Estimates from a network trained on simulations for known or invented materials:

Compound & Symmetry & Theory & Result \\
\hline
Sr$_5$YMg$_6$ & Cmmm, #65 & ML-r2SCAN & elastic constant C$_{44}$ 23 GPa \\
Sr$_3$NbO$_6$ & P1, #1 & ML-HSE06 & birefringence Δn 0.23 \\